Properties predicted by machine learning for known or invented materials (not first-principles results)

[ML-r²SCAN] Nb₃SbC (#63): permittivity at 633 nm (ε2) = 21.6
[ML-r2SCAN+rVV10] La₉Sn₈Sb₄Pd₉ (#12): permittivity at 633 nm (ε2) = 17.8
[ML-r²SCAN] Ca₂Cr₃Si₄Ni₃B₄Ir₂ (#156): permittivity at 633 nm (ε2) = 19.3
[ML-r²SCAN] Ba3CrGa (Cmcm): permittivity at 633 nm (ε2) = 13.0
[ML-r²SCAN] Ba₃Sn₄Bi₈Pd₆ (#187): permittivity at 633 nm (ε2) = 19.6
[ML-r²SCAN] Pr₃NiTi₁₀ (#47): permittivity at 633 nm (ε2) = 25.1
[ML-r2SCAN+rVV10] Ag₂AuGeTe₄ (#123): permittivity at 633 nm (ε2) = 12.2
[ML-r²SCAN] Ca₂Ni₃GaAs₄ (#115): permittivity at 633 nm (ε2) = 11.4